Estimates, from a fitted model

# ML-estimated melting point [K]; ML-estimated volume per atom [Å³]; ML-estimated Debye temperature Θ_D [K]; ML-estimated incompressibility [GPa]
NaSrCr$_{2}$ReO$_{8}$ = 1600 11.50 471 120
Na$_{2}$Sb$_{4}$O$_{11}$ = 1500 12.05 475 126
ReBr3 [Pmmn] = 570 30.1 114 10.9
cesium europium chloride Cs$_{3}$EuCl$_{6}$ = 970 38.3 131 14.7
ZnSiSb2 = 940 27.0 280 59
Sr3Cu7O15 = 1500 12.31 387 106
TiPb$_{2}$ intermetallic [P6/mmm] = 1100 23.3 177 69
Mn(SiW)$_{2}$ = 2200 13.47 449 247
Pt3As2 = 1300 16.50 216 178
CdBi intermetallic = 450 30.1 119 34.9
ScCdNi$_{4}$ intermetallic = 1500 13.58 366 150
molybdenum manganese oxide MoMn$_{2}$O$_{5}$ = 1500 12.75 385 97
Er$_{26}$Ru$_{8}$Cd$_{9}$ intermetallic = 1300 24.5 211 73
Y57Fe13 = 1200 27.8 246 50
europium zinc tin sulfide EuZnSnS$_{4}$ = 1300 24.5 241 40.7
potassium tin iridium bromide K$_{6}$SnIr$_{3}$Br$_{20}$ = 730 31.1 122 14.2
EuCdGeO$_{4}$ = 1600 14.74 326 95
BaY2PtO5 = 2300 13.92 367 151
zirconium hafnium selenide Zr$_{0.35}$Hf$_{0.65}$Se$_{2}$ = 1600 24.9 199 35.2
rubidium erbium zinc telluride RbErZnTe$_{3}$ = 1400 33.7 156 22.6
ErSeI [Pnma] = 1600 33.7 156 25.2
Sr(AlS2)2 = 1500 23.3 337 41.8
GeNa$_{2}$ = 850 25.8 264 24.0
SSe2Tl2 = 650 27.6 128 22.9
magnesium silicide Mg$_{3}$Si = 1000 20.4 444 50.0
TmHg3 = 1100 22.3 143 71
ytterbium silicide Yb$_{2}$Si = 1500 26.2 201 47.9
TeSe$_{2}$ [P-3m1] = 650 27.9 165 22.1
rhodium monophosphide [Pnma] = 1500 13.85 417 192
thulium neodymium gallium oxide Tm$_{2.91}$Nd$_{0.09}$Ga$_{5}$O$_{12}$ = 2000 11.48 521 179
potassium calcium rhodium bromide K$_{3}$Ca$_{3}$RhBr$_{12}$ = 800 32.9 155 15.5
NNiS$_{3}$ = 770 17.12 286 33.8